Estimated by a model fitted to DFT

rhombohedral RbNdO₂(0001) on a trigonal BeF₂(011̄1) substrate was studied in surrogate r2SCAN+rVV10, where its work per unit area to separate the interface into two free surfaces equals 0.46 J/m².

cubic LaSn₃(111) on an α2-Ti₃Al(0001) substrate was studied in surrogate r2SCAN+rVV10, where its work per unit area to separate the interface into two free surfaces equals 2.68 J/m².